| Crystal | Space group | Functional | Remark | Result |
|---|---|---|---|---|
| amorphous Nb29Zn28Ga24Mo19 oxide | - | ML-r2SCAN with HSE06's shift | a learned potential made the glass; this method failed a lab check | estimated Tauc gap 4.0 eV |
| (110)-oriented Zr4ScN4 surface | I4/m, #87 | ML-r²SCAN | - | work function φ 2.6 eV |
| Tc3Y2Si4 | P2_1/c, #14 | ML-r²SCAN | - | shear elastic modulus 95 GPa |
| bilayer NbOSe2 | - | ML-r2SCAN+rVV10 | this method failed a lab check | separation energy per unit area 0.33 J m-2 |
| As–Se glass (27 at.% As and 73 at.% Se) | - | ML-HSE | a learned potential made the glass | estimated energy gap excluding band tails 2.2 eV |
| (011)-oriented AlGeBO5 surface | Pnnm, #58 | ML-r²SCAN | - | surface formation energy 0.9 J m-2 |
| Ba(110)/La-terminated La2SiO5(010) interface | - | ML-r2SCAN+rVV10 with HSE06 band edges | - | Ec − EF at the interface 1.1 eV |
| Pu2MnNaO8 | Cmmm, #65 | ML-r²SCAN | - | ΔHf -2.5 eV/atom |
| Ir3Rh3W2 | Pm, #6 | ML-r²SCAN | - | free-carrier plasma frequency 4.3 eV |
| Ga2Hg2Nb6C3 | P-3m1, #164 | ML-r2SCAN+rVV10 | - | bulk modulus B0 165 GPa |
| Sc4CuAg2N | P4/mmm | ML-r²SCAN | - | room-temperature resistivity 41 μΩ cm |
| ScNa2SbS4 | Imma, #74 | ML-r²SCAN | - | hole effective mass 0.6 m_0 |